compound	space group	functional	estimated band gap [eV]
As$_2$Fe$_3$Ti$_2$	R3m	ML-HSEsol	1.49